Approximate values from a learned model for known or invented materials (not first-principles results).

When Ba2Ca2Ni15 (R-3m) is calculated with ML-r²SCAN, the second-order elastic constant C12 is 78 GPa.
We ran ML-r²SCAN on Ni2SiGa (C2/m) and found that its second-order elastic constant C12 is 131 GPa.
When TiIn2Sn (Pmma) is calculated with ML-r²SCAN, the second-order elastic constant C12 is 48 GPa.
When Zn4Y3 (Immm) is calculated with ML-r²SCAN, the second-order elastic constant C12 is 48 GPa.
We ran ML-r²SCAN on NaCe6Mg23SbC6 (I-42m) and found that its second-order elastic constant C12 is 27 GPa.
We ran ML-r²SCAN on Mo6Co5Ti3Ca2Ba (P21/c) and found that its second-order elastic constant C12 is 51 GPa.
When AlNi2Ge3 (Amm2) is calculated with ML-r²SCAN, the second-order elastic constant C12 is 95 GPa.
We ran ML-r2SCAN+rVV10 on Y5SbSe5 (P4/mbm) and found that its second-order elastic constant C12 is 36 GPa.
When V3S4F2 (Pmn21) is calculated with ML-r2SCAN+U, the second-order elastic constant C12 is 39 GPa.
When In3Pd2CuSc3 (P-62m) is calculated with ML-r²SCAN, the second-order elastic constant C12 is 74 GPa.
When Ti9N10 (Cmmm) is calculated with ML-r²SCAN, the second-order elastic constant C12 is 138 GPa.
When CZn2 (P4/mmm) is calculated with ML-r²SCAN, the second-order elastic constant C12 is 41 GPa.